Surrogate-model predictions

| Formula | Symmetry | Case | Functional | Remark | Result |
|---|---|---|---|---|---|
| wurtzite AlN | P63mc | complex of Si on the Al site and Sn at an Al site | ML-predicted HSE06 | - | binding energy (positive if they attract) (Si_Al(+1) + Sn_Al(+1) → Si_Al–Sn_Al(+2)) -0.5 eV |
| zinc-blende GaAs | - | Al_Ga-W_Ga complex | surrogate HSE06 | shallow levels aren't counted | charge transition level (+2/+1) below the conduction band minimum 0.96 eV |
| cubic BN | - | Mg on B's site next to interstitial C | surrogate HSE06 | - | binding energy of the -2 complex 0.44 eV |
| SiC | F-43m | Cr hopping via vacancies, 3C, on C's site, paired with a vacancy of C, charge -2 | estimated HSE06 | - | migration barrier 4.47 eV |
| zinc-blende ZnSe | - | Al replacing a Zn atom paired with a missing Zn atom | ML-predicted HSE06 | shallow levels aren't counted | +1/0 level below the conduction band minimum 2.09 eV |
| anatase TiO2 | I41/amd | Zr on Ti's site next to interstitial Co | surrogate HSE06 | - | binding energy (positive if they attract) (Zr_Ti(0) + Co_i(+3) → Zr_Ti–Co_i(+3)) -0.02 eV |
| Al2O3 | - | interstitial Nb atoms with charge +5, θ-phase | estimated r2SCAN | - | migration energy 2.14 eV |
| GaN | - | P(i) with charge +1, wurtzite | ML-HSE06 | - | migration energy 1.39 eV |